Estimates for ideal, clean interfaces

| Crystal | Functional | W$_{sep}$ [J m-2] |
|---|---|---|
| Fm-3m Ag(111) on Pnma NiGe(001) | ML-estimated r²SCAN+rVV10 | 1.92 |